Estimates, from a fitted model

# ML-estimated band-gap energy [eV]; ML-estimated room-temperature thermal conductivity [W/(cm K)]; ML-estimated melting temperature [kelvins]
Ti0.5Si0.5N: 1.5, 0.343, 1970
In0.7Ga0.3CuSe2: 1.1, 0.0324, 1215
Al2Nd4O9: 5.6, 0.0351, 2278
ZrO3: 4.7, 0.069, 1828
Tb0.08Y1.92Na0.3O2.92: 6.0, 0.0304, 2307
CuPS3Te3Tl5: 1.0, 0.00368, 763
K3In0.15Ga2.85Ge7Se20: 2.3, 0.0069, 924
CsHfK2Se4 (Fddd): 2.7, 0.0077, 1134
Ge2K2Se6Zn: 2.2, 0.0083, 901
MoSe1.9Te0.1: 1.4, 0.194, 1504
Sb0.17Bi0.83SeI: 1.3, 0.0058, 790
PrS3Yb: 1.7, 0.0129, 1829
Ca3Se4: 1.9, 0.0170, 1447
Cs2PCu2S4: 2.9, 0.0085, 1101
In0.95Al0.05N: 1.1, 0.380, 1655
Sr3Ge0.25Sn0.75Sb2Se8: 1.0, 0.00421, 1104